Calculated results with some random noise added

[approximate r2SCAN] SnO2 in P42/mnm, vacancy-assisted Hf on Sn sites (with V_Sn) in charge state -4, rutile (remark: r2SCAN's barrier changed by -0.36 eV from the smaller supercell to the larger, so it may not be converged in the cell's size): energy barrier for diffusion (excluding formation) (along [0 0 1]) = 3.13 eV
[approximate HSE06] monoclinic ZrO2, Sc on Zr's site next to Sc on Zr's site: binding energy of the neutral pair = 0.8 eV
[approximate HSE06] cubic Sc2O3, first-neighbour pair formed by substitutional Mg on the Sc site and a single N atom replacing O (remark: Mg_Sc–N_O(+4) can rearrange into a lower defect; the host may rearrange around Mg_Sc–N_O(+4)): pair binding energy (Mg_Sc(0) + N_O(+4) → Mg_Sc–N_O(+4)) = 1.57 eV
[approximate HSE06] tetragonal SrTiO3, substitutional Mg on the Ti site and Al on the Ti sublattice on neighbouring sites (remark: sensitive to the host's soft mode; the perfect host can distort, which the reference lacks; the host may rearrange around Al_Ti–Mg_Ti(0); the host may rearrange around Mg_Ti(0)): equilibrium binding energy at the host's own trapped hole's level = 0.13 eV
[approximate HSE06] ZB GaAs, vacancy on the Ga sublattice directly beside B at a site normally held by Ga (remark: B_Ga–v_Ga can rearrange into a lower defect): location of ε(-2/-3) above the valence band edge = 0.97 eV
[approximate HSE06] m-HfO2, N substituting for O adjacent to the Si_Hf substitutional defect: charge-neutral pair binding energy = 1.13 eV
[approximate HSE06] α-Al2O3, hafnium substituting for aluminum (remark: some electrons of Hf_Al(-2) may be the host's own): -1/-2 charge-state transition energy above the VBM = 7.88 eV
[approximate HSE06] beta-Ga2O3 in C2/m, F substituting for O and substitutional Al on the Ga site on neighbouring sites: complex binding energy with E_F at the conduction band's bottom = 0.17 eV
[approximate HSE06] WSe2, La interstitial with charge +3, bulk 2H (remark: r2SCAN's barrier changed by -0.38 eV from the smaller supercell to the larger, so it may not be converged in the cell's size): energy barrier for diffusion (excluding formation) (within the (0 0 1) plane) = 1.92 eV
[approximate HSE06] silicon, complex of Bi substituting for Si and S at a Si site: transition level above valence band (+1/0) = 1.28 eV
[approximate HSE06] alpha-quartz SiO2 in P3221, nearest-neighbour pair of Hf at a site normally held by Si and a single Li interstitial (remark: the host may rearrange around Hf_Si–Li_i(-1)): (+1/-1) level measured from the valence band maximum = 6.13 eV
[approximate HSE06] wurtzite AlN, nearest-neighbour pair of Be at a site normally held by Al and substitutional Sc on the Al site: binding energy when E_F lies at the valence band's top = 0.52 eV
[approximate HSE06] bixbyite In2O3 in Ia-3, complex of the Mo-on-In substitution and an interstitial H atom at nearest-neighbour separation: binding energy (positive if they attract) (Mo_In(+3) + H_i(+1) → Mo_In–H_i(+4)) = -1.14 eV
[approximate HSE06] bulk 2H-MoS2, Cl-on-S substitution immediately neighbouring a single Nb atom replacing Mo: binding energy for all-neutral constituents = 1.95 eV
[approximate HSE06] 4H-SiC, O on C's site next to interstitial H: energy lowering upon pairing, O_C(+2) + H_i(-1) → O_C–H_i(+1) = 1.87 eV
[approximate r2SCAN] fluorite CaF2, -2 state of Ni substituting Ca and migrating via a Ca vacancy, unpaired electrons: 2: migration barrier (in all three dimensions) = 1.42 eV
[approximate HSE06] β-Si3N4, nearest-neighbor pair of hafnium at a silicon site and carbon replacing a silicon atom: binding energy (attraction positive) for C_Si(0) + Hf_Si(0) → C_Si–Hf_Si(0) = 0.72 eV
[approximate HSE06] HfZrO4 in Pc, Ti in place of one Hf atom, an ordered alloy (remark: the host may rearrange around Ti_Hf(+2)): thermodynamic +2/+1 level above the valence band = 0.05 eV
[approximate HSE06] diamond-cubic Ge in Fd-3m, Ga_Ge-V_Ge complex: (-1/-2) level measured from the valence band maximum = 0.55 eV
[approximate HSE06] argutite (GeO2), Al on Ge's site next to Ga on Ge's site: binding energy for E_F pinned at the conduction band's bottom = -0.32 eV
[approximate HSE06] bulk 2H-WS2, substitutional Re on the W sublattice next to a vacancy on the S site: thermodynamic 0/-1 level above the valence band = 1.24 eV
[approximate HSE06] zinc-blende InP, substitutional Sn on the In site as a nearest neighbour of one O atom in place of a host P atom: binding energy of the pair in charge state +2 = -0.23 eV
[approximate r2SCAN] zircon, ZrSiO4, Al_int with charge +3: migration barrier (along [0 0 1]) = 0.41 eV
[approximate HSE06] zinc-blende CdTe, vacancy on the Cd sublattice next to As occupying one Te site (remark: As_Te–v_Cd(+3) can rearrange into a lower defect; As_Te–v_Cd can rearrange into a lower defect; the host may rearrange around As_Te(+1)): energy lowering upon pairing, As_Te(+1) + v_Cd(0) + 2 h⁺ → As_Te–v_Cd(+3) = 3.01 eV